Crystal; Symmetry; Functional; Predicted VBM–CBM gap [eV]
monoclinic K2U2AgSn5Se14; C2/m; ML-r2SCAN+rVV10; 0.00
triclinic C30H28N6NiO4S2; P-1; ML-r2SCAN+rVV10; 1.88